{"formula": "yttrium molybdenum oxide YMoO4", "sg": "P-1", "case": "(001) slab", "xc": "ML-DFT (r2SCAN)", "ionization potential [eV]": 5.06}
{"formula": "Nd2Zn4Te5S3O", "sg": "Cmc21", "case": "(010) slab", "xc": "ML-r2SCAN+rVV10", "remark": "4f levels left out", "ionization potential [eV]": 5.27}
{"formula": "potassium thallium lead bromide KTlPb2Br6", "sg": "R3", "case": "(3-2-12) slab", "xc": "ML-r2SCAN+rVV10", "ionization potential [eV]": 6.23}
{"formula": "potassium gold chloride K3Au3Cl2", "sg": "R-3m", "case": "(0001) slab", "xc": "ML-r2SCAN+rVV10", "ionization potential [eV]": 4.64}
{"formula": "BeZn7Cu2O10", "sg": "Pbcm", "case": "(010) surface", "xc": "ML-r2SCAN+U+rVV10", "ionization potential [eV]": 5.72}
{"formula": "WS2I2", "sg": "I4/m", "case": "(110) slab", "xc": "ML-r2SCAN+D4", "ionization potential [eV]": 5.80}
{"formula": "Li2ZnAg6RhF13", "sg": "C2/m", "case": "(20-1) slab", "xc": "ML-DFT (r2SCAN)", "ionization potential [eV]": 6.02}
{"formula": "CsAgHg2P6C6O6", "sg": "Pnma", "case": "(210) slab", "xc": "ML-DFT (r2SCAN)", "ionization potential [eV]": 5.82}
{"formula": "ZnCr2TiO6", "sg": "R3", "case": "(01-12) surface", "xc": "ML-r2SCAN+U+rVV10", "ionization potential [eV]": 5.70}
{"formula": "lithium titanium chloride LiTi2Cl6", "sg": "P1", "case": "(11-1) slab", "xc": "ML-r2SCAN+rVV10", "ionization potential [eV]": 5.37}
{"formula": "NaYP2O7 (sodium yttrium diphosphate)", "sg": "P21", "case": "(10-1) slab", "xc": "ML-DFT (r2SCAN)", "ionization potential [eV]": 6.86}
{"formula": "rubidium barium gallium selenide RbBa2GaSe4", "sg": "Pnma", "case": "(100) slab", "xc": "ML-DFT (r2SCAN)", "ionization potential [eV]": 4.28}
{"formula": "CdZn4S5", "sg": "I-4", "case": "(120) surface", "xc": "ML-DFT (r2SCAN)", "ionization potential [eV]": 6.31}
{"formula": "CuCd2GaS4", "sg": "I-42m", "case": "(001) surface", "xc": "ML-DFT (r2SCAN)", "ionization potential [eV]": 4.69}
{"formula": "CsCeAlSe4", "sg": "P4/nbm", "case": "(101) surface", "xc": "ML-DFT (r2SCAN)", "ionization potential [eV]": 5.11}
{"formula": "LiInCl4", "sg": "P212121", "case": "(001) surface", "xc": "ML-r2SCAN+rVV10", "ionization potential [eV]": 8.35}
{"formula": "Mg2Cd2Te3S", "sg": "P-4m2", "case": "(114) slab", "xc": "ML-r2SCAN+rVV10", "ionization potential [eV]": 5.85}
{"formula": "Sr7MgAl12O24Se2", "sg": "R3m", "case": "(11-20) slab", "xc": "ML-DFT (r2SCAN)", "ionization potential [eV]": 4.07}
{"formula": "cubic perovskite cesium strontium trifluoride", "case": "(211) slab", "xc": "ML-DFT (r2SCAN)", "ionization potential [eV]": 6.64}
{"formula": "Gd3NbO7", "sg": "Cmcm", "case": "(001) surface", "xc": "ML-r2SCAN+rVV10", "ionization potential [eV]": 5.34}
{"formula": "cesium mercury cadmium fluoride Cs3HgCd2F9", "sg": "P-3m1", "case": "(01-12) slab", "xc": "ML-DFT (r2SCAN)", "ionization potential [eV]": 6.91}
{"formula": "CuMnTeO6", "sg": "C2", "case": "(103) slab", "xc": "ML-DFT (r2SCAN)", "ionization potential [eV]": 6.76}
{"formula": "thallium terbium copper selenide TlTb2CuSe4", "sg": "Cmcm", "case": "(130) slab", "xc": "ML-DFT (r2SCAN)", "remark": "4f levels left out", "ionization potential [eV]": 4.58}
{"formula": "Ba6Sr3CeB3O15", "sg": "P1", "case": "(10-1) surface", "xc": "ML-r2SCAN+U", "ionization potential [eV]": 1.80}
{"formula": "KNi2GeO3(AsO4)", "sg": "R-3", "case": "(0001) slab", "xc": "ML-r2SCAN+U+rVV10", "ionization potential [eV]": 4.41}
{"formula": "C2H8N10", "sg": "P21/c", "case": "(110) slab", "xc": "ML-DFT (r2SCAN)", "ionization potential [eV]": 6.37}
{"formula": "CaAl2S4 (calcium thioaluminate)", "sg": "Cccm", "case": "(001) slab", "xc": "ML-DFT (r2SCAN)", "ionization potential [eV]": 5.25}
{"formula": "barium uranium copper oxide Ba3UCu2O9", "sg": "P-1", "case": "(10-1) slab", "xc": "ML-DFT (r2SCAN)", "ionization potential [eV]": 4.51}
{"formula": "Sr2GeS4", "sg": "P21", "case": "(102) slab", "xc": "ML-r2SCAN+rVV10", "ionization potential [eV]": 5.11}
{"formula": "Na2AgAl3(P2O6)3", "sg": "C2", "case": "(001) slab", "xc": "ML-r2SCAN+rVV10", "ionization potential [eV]": 5.90}
{"formula": "sodium niobium sulfide Na3NbS4", "sg": "P-421c", "case": "(001) slab", "xc": "ML-r2SCAN+rVV10", "ionization potential [eV]": 5.69}
{"formula": "GaSiTe", "sg": "R-3m", "case": "(0001) slab", "xc": "ML-r2SCAN+D4", "ionization potential [eV]": 5.10}